{"compound": "BaFeNi", "space_group": "Imma", "method": "ML-r2SCAN", "predicted bandgap energy [eV]": 0.00}
{"compound": "amorphous SiO2/HfO2 with an oxide layer of Zr, at 10.9×10¹⁴ cations/cm²", "method": "ML-r2SCAN", "remark": "a learned potential made the glass; this method failed a lab check; the HfO2 is largely crystalline", "change in threshold voltage [V]": -0.091}
{"compound": "ReO3(110) (rhenium trioxide structure) covered by Fe(110)", "method": "ML-r²SCAN+rVV10", "remark": "this method failed a lab check", "separation work [J/m2]": 2.31}
{"compound": "W2V3", "space_group": "Ia-3d", "system": "(1 1 0)-oriented surface", "method": "ML-r2SCAN", "ΔE_N* (r2SCAN) [eV]": -2.78}
{"compound": "Sc3Mg3CuGa2", "space_group": "P-62m", "method": "ML-r2SCAN", "bulk modulus K [GPa]": 72}
{"compound": "Y5Si2Ge3Mo5", "space_group": "P2/m", "system": "Mo and Y on each other's sites, charge: 0", "method": "ML-r2SCAN", "formation energy of a pair of neighbouring anti-site defects [eV]": 2.67}
{"compound": "CdGaAsSe", "space_group": "Pca21", "method": "ML-r2SCAN", "r2SCAN electronic dielectric constant": 8.9}
{"compound": "BaTe3", "space_group": "Aea2", "method": "ML-r²SCAN and r²SCAN+rVV10", "ε_inf": 11.6}
{"compound": "ZrSe3(101) on a tetragonal GeO2(110) substrate", "method": "ML-r²SCAN+rVV10 with HSE06 band edges", "ΔEv (ZrSe3 relative to GeO2) [eV]": 3.46}
{"compound": "NaVOF4", "space_group": "P21/c", "method": "ML-r2SCAN", "remark": "without LO-TO splitting", "highest optical phonon frequency at Γ [cm-1]": 1060}
{"compound": "Am2Ta2Cr2O11", "space_group": "Cc", "system": "(1 1 -1)-oriented surface", "method": "ML-r2SCAN", "E_surf [J/m2]": 1.35}
{"compound": "La12Ti3GeH8N12O4", "space_group": "Cmc21", "system": "(1 1 0)-oriented surface", "method": "ML-r2SCAN", "VBM depth below vacuum [eV]": 3.88}
{"compound": "WHfN2", "space_group": "R-3m", "method": "ML-r2SCAN", "predicted bandgap energy [eV]": 0.00}
{"compound": "YCoC2", "space_group": "Cc", "system": "Co and Y on each other's sites, charge: 0", "method": "ML-r2SCAN", "formation energy of a pair of neighbouring anti-site defects [eV]": 7.32}
{"compound": "amorphous 69.3TiO2–30.7La2O3 (mol%)", "method": "ML-r2SCAN", "remark": "a learned potential made the glass", "DC dielectric constant": 25.1}
{"compound": "Sc3AgRu2", "space_group": "P4/mmm", "system": "Sc diffusion via vacancies, path: the easiest", "method": "ML-r²SCAN on a learned potential's paths", "migration energy barrier [eV]": 1.01}